ML estimates for possibly hypothetical materials (not first-principles results).

Ni5Ir (space group C2/m), (100) slab by ML-r2SCAN meta-GGA -> surface energy 2.5 J/m2
BaPdO3 (space group P63mc), (11-20) slab, from the bulk band edges by ML-r2SCAN meta-GGA -> ionization potential 5.8 eV
BeCdZn2P4 (space group Pc), Li on Zn's site by ML-HSE06 hybrid DFT (remark: further charges may be stable) -> transition level above valence band (0/-1) 0.0 eV
chromium trifluoride (CrF3) (space group C2/c), (100) slab, from the bulk band edges by ML-HSE06 hybrid DFT -> ionization potential 10.1 eV
ScNi3BSb2C2I6 (space group P3) by ML-r²SCAN+rVV10 -> shear modulus 16 GPa
LaCuSe2 (space group P21/c), Si atom occupying a La lattice site, Δμ at the growth limit of lowest defect ΔHf by ML-r²SCAN with HSE06 band edges (remark: further charges may be stable) -> formation energy with Fermi level in mid gap 2.0 eV
two-layer NbTe2Cl2 slab by ML-r²SCAN+rVV10 (remark: this method failed a lab check) -> work of separation 0.25 J/m²
GdSnS3 (space group R-3) by ML-r²SCAN+rVV10 -> hole mass 1.0 m_e